Surrogate-model predictions.

We ran ML-r2SCAN meta-GGA on TaRu on an InAlP2(001) substrate and found that its γ_int is 0.35 J m⁻².